These calculated values have been blurred a little, so none is exact

Calculations on the Be–vacancy pair moving on the Al sublattice in zincblende AlAs (-4 charge state) with approximate HSE06 hybrid DFT (remark: The guest and the vacancy have formal charges of one sign, so they may repel, and be kept together only by the definition) yield a 3D migration energy barrier E_m of 1.83 eV.

With approximate r2SCAN meta-GGA, we obtain for P migration by the vacancy mechanism in SiC in P63mc (4H, on Si's site, paired with a vacancy of Si, charge -2, unpaired electrons: 1) an energy barrier for migration within the (0 0 1) plane of 3.38 eV.

Calculations on Au hopping between interstitial positions in ordered crystalline GaInO₄Zn (+1 charge state) with approximate r2SCAN meta-GGA (remark: r2SCAN's barrier changed by +0.31 eV from the smaller supercell to the larger, so it may not be converged in the cell's size) yield a migration barrier along [0 1 0] of 1.26 eV.

Calculations on the F–vacancy pair moving on the O sublattice in monoclinic O₂Zr (+3 charge state) with approximate HSE06 hybrid DFT (remark: The guest and the vacancy have formal charges of one sign, so they may repel, and be kept together only by the definition) yield an energy barrier for migration within the (1 0 0) plane of 1.4 eV.